Estimates, from a fitted model

For each compound: ML-estimated average volume per atom [Å³]; ML-estimated highest Γ-point phonon frequency [cm^-1]; ML-estimated Debye temperature Θ_D [K]
Br2 H4 Mn1 O2: 14.63 2444 236
Ga2 Hg3 I8: 39.0 235 107
Al1 F6 Sb1: 13.77 665 305
CsNd7S11: 24.8 334 269
K₁.₇Rb₀.₃HgSe₂O: 28.3 517 157
Au1 Ba4 C4 O4 Rb1: 20.7 1710 202
Mg1 Ni2 O6 Se1: 10.47 814 534
Sr2Ba0.02Ca1.98As2O: 24.6 370 311
H32 Na4 O16 Se4 Ti1: 10.48 3172 315
Au1 Cl4 Na1 O12 (No. 1): 15.10 1149 211